ML estimates for known or invented materials (not simulated directly):

We ran ML-r2SCAN+rVV10 on an orthorhombic RbO (011)/cubic CoSi2 (111) junction (remark: this method failed a lab check) and found that its work of separation per unit area is 0.5 J m-2. When a rhombohedral YI3 (0001)/cubic ScAl3 (111) junction is calculated with ML-r2SCAN+rVV10 (remark: this method failed a lab check), the work of separation per unit area is 0.3 J m-2. We ran ML-r2SCAN+rVV10 on a tetragonal W5Si3 (110)/cubic SrTiO3 (100) junction (remark: this method failed a lab check) and found that its work of separation per unit area is 2.1 J m-2. When a cubic Ta (100)/trigonal Se (10-10) junction is calculated with ML-r2SCAN+rVV10 (remark: this method failed a lab check), the work of separation per unit area is 4.9 J m-2. We ran ML-r2SCAN+rVV10 on a cubic LaMg2 (110)/tetragonal Sr2TiO4 (001) junction (remark: this method failed a lab check) and found that its work of separation per unit area is 1.4 J m-2. When a cubic Ba3SnO (110)/orthorhombic Zn2SnO4 (001) [spinel (100)] junction is calculated with ML-r2SCAN+rVV10 (remark: this method failed a lab check), the work of separation per unit area is 1.8 J m-2. When Pm-3m NiAl(110) on Pna21 MgSiN2(010) is calculated with ML-r2SCAN+rVV10 (remark: this method failed a lab check), the work of separation per unit area is 1.8 J m-2. We ran ML-r2SCAN+rVV10 on a cubic KBr (100)/tetragonal W2B (001) junction (remark: this method failed a lab check) and found that its work of separation per unit area is 0.8 J m-2. When an orthorhombic Bi2S3 (100)/orthorhombic Pd3B (110) junction is calculated with ML-r2SCAN+rVV10 (remark: this method failed a lab check), the work of separation per unit area is 1.5 J m-2. We ran ML-r2SCAN+rVV10 on a tetragonal InGaAs2 (112) [zincblende (110)]/tetragonal AgIn5Se8 (001) junction (remark: this method failed a lab check) and found that its work of separation per unit area is 0.4 J m-2. When an orthorhombic NiSb2 (010)/cubic HfN (100) junction, coincidence cell 2 is calculated with ML-r2SCAN+rVV10 (remark: this method failed a lab check), the work of separation per unit area is 1.6 J m-2. We ran ML-r2SCAN+rVV10 on Cmc21 K2Se3(110) on R-3m BaGeF6(01-12) (remark: this method failed a lab check) and found that its work of separation per unit area is 0.3 J m-2. We ran ML-r2SCAN+rVV10 on R-3m RbTmO2(0001) on Cmcm BaPdS2(110) (remark: this method failed a lab check) and found that its work of separation per unit area is 0.5 J m-2. We ran ML-r2SCAN+rVV10 on Fm-3m SrF2(111) on P21/c Ca3WO6(001) (remark: this method failed a lab check) and found that its work of separation per unit area is 0.9 J m-2. We ran ML-r2SCAN+rVV10 on an orthorhombic HfGeTe4 (010)/cubic HoNiSb (110) junction (remark: this method failed a lab check) and found that its work of separation per unit area is 1.0 J m-2. We ran ML-r2SCAN+rVV10 on a tetragonal ZrO2 (001)/cubic K2Se (110) junction (remark: this method failed a lab check) and found that its work of separation per unit area is 0.7 J m-2.